Estimated by a model fitted to DFT

Within ML-estimated r²SCAN+rVV10, a cubic ZrRu(110)/hexagonal PrBr3(10-10) stack (remark: this method failed a lab check: work of separation) is found to have a work of separation W_sep of 0.76 J m-2.

Within ML-estimated r²SCAN+rVV10, a tetragonal NbPd3(001)/antiperovskite K3OI(100) stack (remark: this method failed a lab check: work of separation) is found to have a work of separation W_sep of 2.45 J m-2.

Within ML-estimated r²SCAN+rVV10, an α-Pt2Si(100)/trigonal CaCd2Sb2(0001) stack (remark: this method failed a lab check: work of separation) is found to have a work of separation W_sep of 1.51 J m-2.

Within ML-estimated r²SCAN+rVV10, a 1T-PtTe2(0001)/tetragonal KAgO(110) stack (remark: this method failed a lab check: work of separation) is found to have a work of separation W_sep of 0.36 J m-2.

Within ML-estimated r²SCAN+rVV10, Fm-3m Be2C(111) on Cmcm DyCl3(001) is found to have a work of separation W_sep of 0.28 J m-2.

Within ML-estimated r²SCAN+rVV10, a hexagonal Mg(0001)/hexagonal Dy(0001) stack is found to have a work of separation W_sep of 1.76 J m-2.

a tetragonal Ti2N(110)/β-YSF(0001) stack was studied in ML-estimated r²SCAN+rVV10 (remark: this method failed a lab check: work of separation), where its work of separation W_sep equals 1.64 J m-2.

Within ML-estimated r²SCAN+rVV10, a cubic BaNbO3(110)/cubic LaMg(110) stack is found to have a work of separation W_sep of 2.36 J m-2.

Within ML-estimated r²SCAN+rVV10, an α-V3S(110)/cubic SrS(100) stack (remark: this method failed a lab check: work of separation) is found to have a work of separation W_sep of 1.1 J m-2.

Within ML-estimated r²SCAN+rVV10, a bcc Mo(111)/trigonal SiTe2(0001) stack is found to have a work of separation W_sep of 2.65 J m-2.

Within ML-estimated r²SCAN+rVV10, a rhombohedral LaAlO3(11-20)/cubic NaCl(110) stack is found to have a work of separation W_sep of 0.76 J m-2.

Within ML-estimated r²SCAN+rVV10, a delafossite PtCoO2(01-12)/cubic LuRh2(111) stack is found to have a work of separation W_sep of 3.31 J m-2.

Within ML-estimated r²SCAN+rVV10, a Pb(001)/MgO(001) stack (remark: this method failed a lab check: a work of adhesion's change between two substrates) is found to have a work of separation W_sep of 0.38 J m-2.

Within ML-estimated r²SCAN+rVV10, Fm-3m Pd(110) on P6/mmm NbAu2(10-11) is found to have a work of separation W_sep of 3.85 J m-2.

an orthorhombic Cr3C2(001)/AlB2-type YSi2(10-11) stack was studied in ML-estimated r²SCAN+rVV10, where its work of separation W_sep equals 3.36 J m-2.

Within ML-estimated r²SCAN+rVV10, Fddd TiSi2(111) on Pnma Ca2Si(001) (remark: this method failed a lab check: work of separation) is found to have a work of separation W_sep of 1.65 J m-2.

Within ML-estimated r²SCAN+rVV10, a tetragonal Nb4O5(201)/tetragonal ScVO4(100) stack (remark: this method failed a lab check: work of separation) is found to have a work of separation W_sep of 1.73 J m-2.

a cubic Cu3Au(100)/rhombohedral Ti8C5(01-12) stack was studied in ML-estimated r²SCAN+rVV10, where its work of separation W_sep equals 3.01 J m-2.

a rhombohedral RbErO2(0001)/chalcopyrite MgGeP2(001) stack was studied in ML-estimated r²SCAN+rVV10, where its work of separation W_sep equals 0.44 J m-2.

Within ML-estimated r²SCAN+rVV10, a TiSi2(001) [Fddd]/hexagonal NbSi2(0001) stack is found to have a work of separation W_sep of 4.73 J m-2.

Within ML-estimated r²SCAN+rVV10, P63/mmc Lu(10-10) on Pnma PtSi(101) is found to have a work of separation W_sep of 3.86 J m-2.

Within ML-estimated r²SCAN+rVV10, an α-Ga(100)/C15 YRh2(111) stack is found to have a work of separation W_sep of 3.26 J m-2.

Within ML-estimated r²SCAN+rVV10, a rock-salt LiF(100)/cubic CoCr2O4(100) stack is found to have a work of separation W_sep of 0.67 J m-2.

Within ML-estimated r²SCAN+rVV10, Cmcm YGe3(001) on Fm-3m Co2MnGa(111) is found to have a work of separation W_sep of 3.6 J m-2.

a body-centered tetragonal In(110)/orthorhombic NiSi(011) stack was studied in ML-estimated r²SCAN+rVV10, where its work of separation W_sep equals 1.7 J m-2.

Within ML-estimated r²SCAN+rVV10, Cmce KO(111) on P3221 SiO2(10-10) is found to have a work of separation W_sep of 0.97 J m-2.

R-3m NaHoS2(0001) on F-43m GaAs(111)B was studied in ML-estimated r²SCAN+rVV10, where its work of separation W_sep equals 0.81 J m-2.

Within ML-estimated r²SCAN+rVV10, I-42d CuAlS2(110) on Fm-3m BaF2(111) is found to have a work of separation W_sep of 0.94 J m-2.

Within ML-estimated r²SCAN+rVV10, P6/mmm NbB2(10-11) on C2/m Ni3Sn4(100) is found to have a work of separation W_sep of 2.72 J m-2.

Within ML-estimated r²SCAN+rVV10, a V(110)/ZnAl2O4(001) stack (remark: this method failed a lab check: a work of adhesion's change between two substrates) is found to have a work of separation W_sep of 1.81 J m-2.

a hexagonal Hf3Al3C5(0001)/hexagonal ZnO(0001)B stack was studied in ML-estimated r²SCAN+rVV10 (remark: this method failed a lab check: work of separation), where its work of separation W_sep equals 4.47 J m-2.

Within ML-estimated r²SCAN+rVV10, Pmn21 Te2SO7(010) on Pm-3m RbAu(110) is found to have a work of separation W_sep of 0.41 J m-2.